Within ML-DD-RSH-CAM, an indium-on-tantalum antisite defect in TaIn3Se4 (#217) (remark: further charges may be stable) is found to have a (−/0) level relative to the valence band maximum of 0.70 eV.
Within ML-r²SCAN+rVV10 with HSE06 band edges, N on O's site in Hf2TiO6 (C2/m) (remark: further charges may be stable) is found to have a (−/0) level relative to the valence band maximum of 1.73 eV.
Cobalt at the vanadium position in VMgCuO4 (#63) was studied in ML-r²SCAN with HSE06 band edges (remark: further charges may be stable), where its (−/0) level relative to the valence band maximum equals 1.18 eV.
Indium at the sulfur position in GaFrS2 (#15) was studied in ML-hybrid DFT (HSE06) (remark: further charges may be stable), where its (−/0) level relative to the valence band maximum equals 2.65 eV.
Within ML-DD-RSH-CAM, tin at the tellurium position in TeO2 (#19) (remark: further charges may be stable) is found to have a (−/0) level relative to the valence band maximum of 2.82 eV.
Magnesium at the gallium position in ordered In0.25Ga0.75P (#215) was studied in ML-hybrid DFT (HSE06) (remark: further charges may be stable), where its (−/0) level relative to the valence band maximum equals 0.05 eV.
A native nitrogen interstitial in C14H10N4 (#2) was studied in ML-hybrid DFT (HSE06) (remark: further charges may be stable), where its (−/0) level relative to the valence band maximum equals 2.48 eV.
Within ML-hybrid DFT (HSE06), phosphorus at the germanium position in Y2BaGe2O8 (#15) (remark: further charges may be stable) is found to have a (−/0) level relative to the valence band maximum of 5.06 eV.
Within ML-r²SCAN with HSE06 band edges, cesium at the sodium position in Na4H3Cl (#166) (remark: further charges may be stable) is found to have a (−/0) level relative to the valence band maximum of 4.98 eV.
Iridium at the silicon position in Mg4Si2O7F2 (#6) was studied in ML-hybrid DFT (HSE06) (remark: further charges may be stable), where its (−/0) level relative to the valence band maximum equals 3.81 eV.
In on Ge's site in GeS2 (I41/acd) was studied in ML-r²SCAN+rVV10 with HSE06 band edges (remark: further charges may be stable), where its (−/0) level relative to the valence band maximum equals 1.02 eV.
Tin at the bismuth position in trigonal Bi2Cs3Br9 was studied in ML-hybrid DFT (HSE06) (remark: further charges may be stable), where its (−/0) level relative to the valence band maximum equals 1.72 eV.
Lithium at the zinc position in BeZn3Te4 (#121) was studied in ML-hybrid DFT (HSE06) (remark: further charges may be stable), where its (−/0) level relative to the valence band maximum equals 0.05 eV.
Nitrogen at the selenium position in GaBeCuSe3 (#8) was studied in ML-DD-RSH-CAM (remark: further charges may be stable), where its (−/0) level relative to the valence band maximum equals 0.25 eV.
Within ML-hybrid DFT (HSE06), boron at the carbon position in Al3ScC3 (#194) (remark: further charges may be stable) is found to have a (−/0) level relative to the valence band maximum of 0.03 eV.
Within ML-hybrid DFT (HSE06), thallium at the lead position in PbSe (#225) (remark: further charges may be stable) is found to have a (−/0) level relative to the valence band maximum of 0.00 eV.
Within ML-r²SCAN+rVV10 with HSE06 band edges, lithium at the beryllium position in BeHg4Se5 (#82) (remark: further charges may be stable) is found to have a (−/0) level relative to the valence band maximum of 0.02 eV.
Interstitial P in BeGeP2 (I-42d) was studied in ML-r²SCAN with HSE06 band edges (remark: further charges may be stable), where its (−/0) level relative to the valence band maximum equals 1.20 eV.
Li on Zn's site in Ag2ZnSiTe4 (I-4) was studied in ML-r²SCAN+rVV10 with HSE06 band edges (remark: further charges may be stable), where its (−/0) level relative to the valence band maximum equals 0.04 eV.
Within ML-r²SCAN with HSE06 band edges, phosphorus at the tellurium position in Ag3Tl3Te2O6F6 (#148) (remark: further charges may be stable) is found to have a (−/0) level relative to the valence band maximum of 1.21 eV.
Within ML-r²SCAN+rVV10 with HSE06 band edges, magnesium at the aluminum position in ordered Al0.5Ga1.5PdSe4 (#70) (remark: further charges may be stable) is found to have a (−/0) level relative to the valence band maximum of 0.17 eV.
Iron at the neptunium position in NpMg3Li2S6 (#21) was studied in ML-r²SCAN+rVV10 with HSE06 band edges (remark: further charges may be stable), where its (−/0) level relative to the valence band maximum equals 1.14 eV.
S on N's site in C13H14N4OS (P21) was studied in ML-hybrid DFT (HSE06) (remark: further charges may be stable), where its (−/0) level relative to the valence band maximum equals 3.06 eV.
Interstitial H in C8H6ClNO2 (P212121) was studied in ML-r²SCAN with HSE06 band edges (remark: further charges may be stable), where its (−/0) level relative to the valence band maximum equals 2.91 eV.